Rough figures, taken from calculations and perturbed at random.

The approximate HSE06 with spin–orbit coupling prediction for the electron barrier from the first layer into the second of the In₀.₇₅Ga₀.₂₅P–Cd₀.₀₆₂₅Mg₀.₉₃₇₅Se heterointerface, strained to GaAs₀.₆₂₅Sb₀.₃₇₅ (110) (remark: this method failed a lab check: barrier for electrons) is about 0.7 eV.
Note that the approximate r2SCAN transition level above valence band (+1/0) for a Li_{Mg}-Va_{Mg} pair in B1 MgO (remark: the host may rearrange around Li_Mg–v_Mg(+1)) is -0.3 eV.
When Nb migration by the vacancy mechanism in Co (P63/mmc, hcp, on Co's site, paired with a vacancy of Co) is treated with approximate r2SCAN, the migration barrier (in all three dimensions) is 0.9 eV.
Question: For Se in place of As at the interface of Al0.25Ga0.75As on GaAs(001) (1.56×10¹⁴ per cm²), what is the energy relative to the main interface site (in place of As, in the interior of GaAs) in approximate r2SCAN? Answer: about 0.02 eV.
Using approximate r2SCAN, we find that the unrelaxed work of separation for largely disordered La/a-HfO₂, interfacial oxygen 7 nm⁻² (remark: a learned potential made the glass) is about 3.7 J/m².
